Estimates for ideal, clean interfaces

estimated r²SCAN+rVV10 run on cubic ZrMo₂(110) with a tetragonal VNi₃(001) overlayer finished: ideal work of separation = 4.7 J/m²
estimated r²SCAN+rVV10 run on hexagonal Hf(0001) with a tetragonal Pd₄Se(110) overlayer finished: ideal work of separation = 5.2 J/m²
estimated r²SCAN+rVV10 run on rhombohedral NaYS₂(0001) with a cubic KMgF₃(100) overlayer finished: ideal work of separation = 0.8 J/m²
estimated r²SCAN+rVV10 run on cubic TbHg(110) with a β-Ta₂N(101̄0) overlayer finished: ideal work of separation = 3 J/m²
estimated r²SCAN+rVV10 run on P63mc ZnO(0001)A on R-3m NiBr2(0001) finished: ideal work of separation = 0.4 J/m²
estimated r²SCAN+rVV10 run on monoclinic HgCdO₂(100) with a hexagonal Be(101̄0) overlayer (remark: this method failed a lab check: work of separation) finished: ideal work of separation = 2.8 J/m²
estimated r²SCAN+rVV10 run on cubic LaRh₂(110) with a hexagonal Ta₄AlC₃(0001) overlayer finished: ideal work of separation = 4.4 J/m²
estimated r²SCAN+rVV10 run on orthorhombic Ag₂GeS₃(100) with a rhombohedral CuRhO₂(101̄4) overlayer finished: ideal work of separation = 0.9 J/m²
estimated r²SCAN+rVV10 run on cubic Ge(100) with an orthorhombic ZnSb(010) overlayer finished: ideal work of separation = 1.1 J/m²
estimated r²SCAN+rVV10 run on monoclinic ZrO₂(111̄) with a tetragonal TaTe₄(100) overlayer (remark: this method failed a lab check: work of separation) finished: ideal work of separation = 0.4 J/m²
estimated r²SCAN+rVV10 run on I4/mmm NbGa3(112) on Pnma GeS(001) (remark: this method failed a lab check: work of separation) finished: ideal work of separation = 0.9 J/m²
estimated r²SCAN+rVV10 run on Nb(110)–Al-terminated Nb₂AlC(0001) (211 MAX type) interface (remark: this method has passed no lab check, and failed one on pairs that react) finished: ideal work of separation = 4.1 J/m²